Values estimated by a neural network (not simulated directly)

Formula	Symmetry	Case	Theory	Remark	Trap level Et − Ev (0/-1) [eV]
ZnAlAsSe	R3m	Pd(Zn) defect	ML-r²SCAN with HSE06 band edges	further charges may be stable	1.14
Ruddlesden–Popper Ba3Zr2O7	-	Mn(Zr) defect	ML-HSE	further charges may be stable	2.32
ZnO	P6_3mc	Li(Zn) defect	ML-DD-RSH-CAM	further charges may be stable	1.29
LaSc7In24S48	R3	Va(La) defect	ML-HSE	further charges may be stable	0.92